Estimated by a model fitted to DFT

Within ML-estimated r²SCAN+rVV10, Pnma GeS(100) on P42/mnm SnO2(101) is found to have a work per unit area to separate the interface into two free surfaces of 0.68 J/m².